Within ML-r2SCAN, O in Au at 850 K is found to have a grain boundary segregation free energy of -0.34 eV.
Within ML-r2SCAN, Co in Pt at 900 K is found to have a grain boundary segregation free energy of 0.05 eV.
Within ML-r2SCAN, Ni dissolved in Ta at 600 K is found to have a grain boundary segregation free energy of -1.31 eV.
Cl in hcp Co at 700 K was studied in ML-r2SCAN, where its grain boundary segregation free energy equals -1.10 eV.